ML estimates for known or invented materials (not first-principles results):

| Formula | Method | Remark | Conduction band discontinuity (insulator relative to the semiconductor) [eV] |
|---|---|---|---|
| amorphous Dy0.8Tb0.2O1.5 on GaN | ML-r2SCAN with hybrid band edges | a learned potential made the glass; this method failed a lab check; 4f levels left out | 1.23 |
| a-Sc0.7Si0.3O1.65/WSe2 monolayer interface | ML-r2SCAN with hybrid band edges | a learned potential made the glass; this method failed a lab check | 1.90 |
| a-Be2La2O5/GaN interface | ML-r2SCAN with hybrid band edges | a learned potential made the glass; this method failed a lab check | 1.91 |
| a-Ta0.7Ge0.3O2.35/Si interface | ML-r2SCAN with hybrid band edges | a learned potential made the glass; this method failed a lab check | 0.86 |
| a-Zn0.9Hf0.1O1.1/Si interface | ML-r2SCAN with hybrid band edges | a learned potential made the glass; this method failed a lab check | -0.67 |
| a-Y0.6Al0.4O1.5/Si interface | ML-r2SCAN with hybrid band edges | a learned potential made the glass; this method failed a lab check | 1.78 |
| a-Zn0.9Zr0.1O1.1/Si interface | ML-r2SCAN with hybrid band edges | a learned potential made the glass; this method failed a lab check | -0.66 |
| a-Ca0.5Ti0.5O0.91N0.39/GaN interface | ML-r2SCAN with hybrid band edges | a learned potential made the glass; this method failed a lab check | 1.04 |
| a-Sm0.9Al0.1O1.09N0.27/4H-SiC interface | ML-r2SCAN with hybrid band edges | a learned potential made the glass; this method failed a lab check; 4f levels left out | -0.16 |
| a-SiO2/Si3Ge interface | ML-r2SCAN with hybrid band edges | a learned potential made the glass; this method failed a lab check | 3.44 |
| a-Si0.9Y0.1O1.95/GaN interface | ML-r2SCAN with hybrid band edges | a learned potential made the glass; this method failed a lab check | 3.81 |
| a-Hf0.8Al0.2O1.9/SiGe interface | ML-r2SCAN with hybrid band edges | a learned potential made the glass; this method failed a lab check | 2.11 |